These calculated values have been blurred a little, so none is exact

* bcc Ta, H on interstitial sites: approximate r2SCAN migration barrier (in all three dimensions) 0.01 eV
* HfO2 (P21/c), Ru interstitial in charge state +1, monoclinic, unpaired electrons: 1: approximate r2SCAN energy barrier for diffusion (excluding formation) (within the (1 0 0) plane) 2.81 eV
* MgO (Fm-3m), Cl atom at an interstitial site carrying total charge +1, rock-salt: approximate r2SCAN energy barrier for diffusion (excluding formation) (in all three dimensions) 1.83 eV
* quartz-type GeO2, diffusing Pd interstitials in charge state 0: approximate r2SCAN energy barrier for diffusion (excluding formation) (along [0 0 1]) 0.55 eV
* ZrSiO4, mobile interstitial F carrying total charge +1, zircon-type: approximate r2SCAN (remark: At the highest saddle the closed shell isn't the lowest electronic state) hopping barrier for long-range diffusion (along [0 1 0]) 1.57 eV
* In2O3 (Ia-3), interstitial W in the +4 charge state, bixbyite: approximate HSE06 (remark: In r2SCAN a form with the displaced host atom further from the guest, or the host further rearranged, lies up to 1.2 eV below the lowest compact form; If the spin changes on the way, to 2 unpaired electrons, the barrier in r2SCAN could be as low as 1.58 eV; If the spin changes on the way, to 2 unpaired electrons, the barrier in HSE06 could be as low as 1.50 eV) migration barrier (in all three dimensions) 1.89 eV
* Ag, Mg_Ag-V_Ag pair, fcc: approximate r2SCAN migration barrier (in all three dimensions) 0.72 eV
* Ga2O3, mobile interstitial Sn carrying total charge +2, β-phase: approximate HSE06 long-range migration barrier (along [0 1 0]) 1.57 eV
* TaN, Ge_Ta–V_Ta pair, WC-type: approximate r2SCAN migration barrier (within the (0 0 1) plane) 2.97 eV
* ZrN (Fm-3m), H_int, rock-salt: approximate r2SCAN rate-limiting migration barrier (in all three dimensions) 0.97 eV
* LaAlO3, Cr_int(+2), rhombohedral, unpaired electrons: 4: approximate r2SCAN migration energy (in all three dimensions) 2.27 eV
* SiC (P63mc), antimony migration by the interstitial mechanism, 4H, charge +3: approximate HSE06 migration barrier (within the (0 0 1) plane) 4.07 eV
* Si (Fd-3m), Sb on Si moving with a neighbouring V_Si carrying total charge +1, diamond-cubic: approximate r2SCAN rate-limiting migration barrier (in all three dimensions) 1.29 eV
* LiTaO3 (R3c), +3 state of Cl_O with a neighbouring V_O, rhombohedral: approximate r2SCAN (remark: The guest and the vacancy have formal charges of one sign, so they may repel, and be kept together only by the definition) energy barrier for diffusion (excluding formation) (within the (0 0 1) plane) 1.24 eV
* Y2O3 (Ia-3), titanium migration by the vacancy mechanism, bixbyite, on Y's site, paired with a vacancy of Y, charge -2: approximate HSE06 migration barrier (in all three dimensions) 2.62 eV
* BN (P63/mmc), Pd_int(0), hexagonal: approximate r2SCAN diffusion barrier (within the (0 0 1) plane) 0.16 eV